Estimated by a model fitted to DFT

compound	functional	remark	work of separation [J/m²]
I4/mmm Sr4As2O(001) on Fm-3m Tl2PtCl6(100)	ML-predicted r²SCAN+rVV10	-	0.76
fcc Co(111)/cubic PbS(100) junction	ML-predicted r²SCAN+rVV10	this method failed a lab check: work of separation	1.86